ML-r²SCAN with HSE06 band edges gives F replacing O in Mg3ZnO4 (space group Pm-3m) (remark: further charges may be stable) a transition level above valence band (+1/0) of 4.13 eV.
ML-DFT-HSE06 predicts that Sn replacing Ga in BaSr2GaO4F (space group I4/mcm) (remark: further charges may be stable) has a transition level above valence band (+1/0) of 4.32 eV.
ML-DD-RSH-CAM gives Nb on Si's site in Zn2Si2As3P (space group C2) (remark: further charges may be stable) a transition level above valence band (+1/0) of 0.41 eV.
ML-r²SCAN with HSE06 band edges predicts that Br replacing Se in Ag2BeGeSe4 (space group I-4) (remark: further charges may be stable) has a transition level above valence band (+1/0) of 1.20 eV.
ML-DFT-HSE06 gives a vacant S site in Dy2TlBiS6 (space group Cmcm) (remark: further charges may be stable; 4f levels left out) a transition level above valence band (+1/0) of 1.42 eV.
ML-DD-RSH-CAM predicts that C replacing N in Ag3NSeO3 (space group R3c) (remark: further charges may be stable) has a transition level above valence band (+1/0) of 0.89 eV.
ML-DFT-HSE06 predicts that Mo vacancy in Y2Mo3O12 (space group Pba2) (remark: further charges may be stable) has a transition level above valence band (+1/0) of 2.50 eV.
ML-DFT-HSE06 gives Al on Zn's site in ZnO (space group P63mc) (remark: further charges may be stable) a transition level above valence band (+1/0) of 2.47 eV.
ML-DD-RSH-CAM predicts that O replacing N in Hf3N4 (space group P2/c) (remark: further charges may be stable) has a transition level above valence band (+1/0) of 2.11 eV.
ML-r²SCAN with HSE06 band edges predicts that La replacing Ca in Ba2CaWO6 (space group I4/m) (remark: further charges may be stable) has a transition level above valence band (+1/0) of 4.02 eV.
ML-DFT-HSE06 gives a native H interstitial in NaCl·H2O (space group Pmma) (remark: further charges may be stable) a transition level above valence band (+1/0) of 4.44 eV.
ML-r²SCAN+rVV10 with HSE06 band edges predicts that interstitial H in In3AsP2 (space group Cc) (remark: further charges may be stable) has a transition level above valence band (+1/0) of 1.05 eV.
ML-r²SCAN with HSE06 band edges predicts that H replacing O in Cu2GaCoO4 (space group P-3m1) (remark: further charges may be stable) has a transition level above valence band (+1/0) of 0.76 eV.
ML-DFT-HSE06 gives a native Fr interstitial in FrRb2Ga9 (space group C2/m) (remark: further charges may be stable) a transition level above valence band (+1/0) of 0.47 eV.
ML-DFT-HSE06 gives interstitial H in La2AgPdO6 (space group P-1) (remark: further charges may be stable) a transition level above valence band (+1/0) of 1.26 eV.
ML-DFT-HSE06 gives Hf vacancy in Hf3Pt4Bi4 (space group I-42m) (remark: further charges may be stable) a transition level above valence band (+1/0) of 0.11 eV.